Values estimated by a neural network for real and hypothetical materials:

ML-r²SCAN run on monoclinic Mg3Ca2Si2N6 (C2/c) finished: elastic modulus c11 = 242 GPa
ML-r²SCAN run on tetragonal ZrCoGe (P4/nmm) finished: elastic modulus c11 = 232 GPa
ML-r²SCAN run on Hf2TiV15Ni6 (R-3m) finished: elastic modulus c11 = 297 GPa
ML-r²SCAN run on tetragonal TiRhCoSn (I-4m2) finished: elastic modulus c11 = 249 GPa
ML-r²SCAN run on monoclinic Ti8Zr2N3 (C2/m) finished: elastic modulus c11 = 267 GPa
ML-r²SCAN run on trigonal La9Cd3Se2 (P-3m1) finished: elastic modulus c11 = 69 GPa
ML-r²SCAN run on rhombohedral Y4MgRu2Co (R-3m) finished: elastic modulus c11 = 134 GPa
ML-r²SCAN run on rhombohedral NbIn6Sb2Rh11 (R-3) finished: elastic modulus c11 = 264 GPa